the cubic Ir2P(110)/rhombohedral InSe(0001) interface was studied in ML-r²SCAN+rVV10 with HSE06 band edges (remark: this method failed a lab check), where its electron barrier equals 0.14 eV.

P21/m Nb2Se3(10-1) on Pnma Ca2Ge(011) was studied in ML-r²SCAN+rVV10 with HSE06 band edges (remark: this method failed a lab check), where its electron barrier equals 0.72 eV.

the cubic TiC(100)/cubic SiGe(110) interface, coincidence cell 2 was studied in ML-r²SCAN+rVV10 with HSE06 band edges (remark: this method failed a lab check), where its electron barrier equals 0.51 eV.

Pm-3m RuAl(100) on R-3m MgB9N(0001) was studied in ML-r²SCAN+rVV10 with HSE06 band edges (remark: this method failed a lab check), where its electron barrier equals 1.09 eV.

Within ML-r²SCAN+rVV10 with HSE06 band edges, the monoclinic MoTe2(001)/cubic CsPbCl3(100) interface, coincidence cell 3 (remark: this method failed a lab check) is found to have an electron barrier of 1.42 eV.

P63/mmc NiAs(10-11) on Cmcm BaZnOS(010) was studied in ML-r²SCAN+rVV10 with HSE06 band edges (remark: this method failed a lab check), where its electron barrier equals 1.09 eV.

the hexagonal NiAs(10-10)/orthorhombic Sr2GeSe4(010) interface was studied in ML-r²SCAN+rVV10 with HSE06 band edges (remark: this method failed a lab check), where its electron barrier equals 1.46 eV.

Within ML-r²SCAN+rVV10 with HSE06 band edges, the cubic TmTl(100)/cubic ZnGa2O4(100) interface (remark: this method failed a lab check; 4f levels left out) is found to have an electron barrier of 0.33 eV.

Within ML-r²SCAN+rVV10 with HSE06 band edges, the cubic YP(100)/monoclinic ZrSe3(001) interface (remark: this method failed a lab check) is found to have an electron barrier of 0.19 eV.

Cmcm TiSi2(021) on Cccm SrGa2Te4(010) was studied in ML-r²SCAN+rVV10 with HSE06 band edges (remark: this method failed a lab check), where its electron barrier equals 0.16 eV.

Within ML-r²SCAN+rVV10 with HSE06 band edges, the cubic ZrC(100)/orthorhombic Sr2Ge(001) interface (remark: this method failed a lab check) is found to have an electron barrier of 0.68 eV.

I41md NbP(001) on F-43m GaP(100), fit 2 was studied in ML-r²SCAN+rVV10 with HSE06 band edges (remark: this method failed a lab check), where its electron barrier equals 1.64 eV.

Within ML-r²SCAN+rVV10 with HSE06 band edges, the tetragonal TaO2(100)/rhombohedral MgPdF6(01-12) interface (remark: this method failed a lab check) is found to have an electron barrier of 1.03 eV.

the hexagonal MoN(10-10)/orthorhombic YScO3(100) interface was studied in ML-r²SCAN+rVV10 with HSE06 band edges (remark: this method failed a lab check), where its electron barrier equals 2.38 eV.

Within ML-r²SCAN+rVV10 with HSE06 band edges, P21/m NbSe3(10-1) on Fm-3m KI(100) (remark: this method failed a lab check) is found to have an electron barrier of 3.32 eV.

Within ML-r²SCAN+rVV10 with HSE06 band edges, the cubic VIr3(100)/trigonal Mg4Ta2O9(0001) interface, coincidence cell 2 (remark: this method failed a lab check) is found to have an electron barrier of 1.59 eV.